# ML estimates

[ML-r2SCAN+rVV10] amorphous Te38Al30Hf24Ge8 oxide (remark: a learned potential made the glass): modulus of elasticity in tension = 82 GPa
[ML-r2SCAN+rVV10] a-HfO2-PbO-Sc2O3 (molar ratio 58.4:33.5:8.1) (remark: a learned potential made the glass): modulus of elasticity in tension = 84 GPa